Estimates, from a fitted model

# ML-estimated indentation hardness [GPa]; ML-estimated thermal conductivity [W/(m K)]; ML-estimated Debye temperature Θ_D [K]; ML-estimated melting point T_m [K]
Ti0.98Zr0.02: 1.86 20.0 400 1833
GaNaSi: 2.99 4.18 300 896
FP2 (Pa-3): 3.16 5.5 230 484
AlAsSe: 2.60 4.32 250 1259
Ti1.08Nb0.9Mn3.618Co0.402: 9.3 7.0 430 1522
SbTe: 0.75 1.05 170 846
La0.95Nd0.05: 0.475 9.5 140 1160
Al1.27As0.73: 4.39 19.6 360 1161
B12Ta: 27.6 46.0 860 2279
PBi2O5: 3.63 1.68 290 1310
Hf0.17Nb0.83B2 (P6/mmm): 23.9 76 810 3279
H6Nb4Se13Si4Tl4: 2.09 1.70 180 856
Rb2AlP2: 2.16 1.36 200 1137
Nb3AlC2: 3.62 16.0 590 2463
Al12Er (Fm-3m): 3.02 44.2 430 1060
Sc0.9Y0.1BO3: 8.5 11.5 670 1833